Neither calculated nor measured, every value below is a machine-learned model's estimate of what the named method would find. Some random noise has been added.

Evaluating the E<sub>bind</sub> for neutral pair from neutral constituents (positive if bound) for a molybdenum dopant on a gallium site neighboring an interstitial cobalt atom in gallium(III) nitride with ML-HSE gives 1.59 eV.
The E_bind (neutral defects, positive means attraction) obtained with ML-HSE for Ge on Hf's site next to Ti on Hf's site in HfSiO4 (I41/amd) is about 0.45 eV.
Note on an arsenic–tellurium defect pair (As_O–Te_O) in anatase (TiO2): binding energy (positive if they attract) (between neutral defects) with ML-HSE is 1.91 eV.
Property: binding energy (neutral defects, energy released on pairing); system: a defect pair of substitutional fluorine on the phosphorus site and the titanium interstitial (F(P)–Ti(i)) in zinc blende indium phosphide (No. 216); ML-HSE value: 1.7 eV.
In the ML-HSE description of a pair made of a vacant Se site and a Sn atom occupying a Zn lattice site in ZnSe, the binding energy (positive if they attract) (between neutral defects) is 2.4 eV.
Within ML-HSE, the binding energy (positive if they attract) (between neutral defects) for a defect pair of the Au interstitial and the Pt interstitial in cubic yttrium oxide comes to 3.75 eV.
When a ruthenium–chromium defect pair (Ru_i–Cr_i) in α-quartz germania (P3_121) is treated with ML-HSE, the binding energy (positive if they attract) (between neutral defects) is 2.6 eV.
For the complex binding energy (neutral defects, positive if bound) of the Sb-W pair (Sb_Se–Wᵢ) in zinc monoselenide (ZnSe), ML-HSE yields about 2.83 eV.
The ML-HSE data give the complex binding energy (neutral pair from neutral constituents, positive = bound) for antimony substituting for hafnium paired with interstitial cobalt in zircon-type hafnium(IV) silicate as 2.18 eV.
We report the ML-HSE complex binding energy for neutral pair from neutral constituents (isolated defects minus complex) for Te_P-V_P in zinc-blende indium(III) phosphide as 1.2 eV.
System: a vacancy on the antimony sublattice adjacent to tungsten on the gallium site (VSb–WGa) in zinc blende GaSb (F4̄3m); functional: ML-HSE; pairing energy (isolated defects minus complex) for neutral defects: 1.6 eV.
Applied to 1L-MoS2 containing an extra F atom on the monolayer and an extra Mn atom on the monolayer as nearest neighbours, ML-HSE gives the pair binding strength (energy by which the neutral pair lies below its separate neutral constituents) as 4.0 eV.
